Estimates, from a fitted model

For each compound: ML-estimated electrical resistivity [μΩ cm]; ML-estimated formation enthalpy [eV/atom]; ML-estimated highest optical phonon frequency [THz]; ML-estimated bulk modulus K [gigapascals]; ML-estimated linear thermal expansion coefficient [10⁻⁶/K]
Ti0.94Sc0.06 | 66 -0.03 7.80 101 9.1
La0.9Bi0.1Co1.91As2 | 88 -0.76 7.94 87 16.0
Ti0.8Mn0.2 | 96 -0.09 8.55 121 9.8
Ba3Ir4Ge13 | 141 -0.47 7.51 98 12.3
Cr2AgS4 | 509 -0.72 11.4 88 8.5
Ru2S3 (C2/m, No. 12) | 215 -0.55 13.2 155 9.5
CoRh3C | 54 0.01 15.7 263 9.8
NbPd0.1GePt0.9 | 212 -0.58 8.19 199 10.6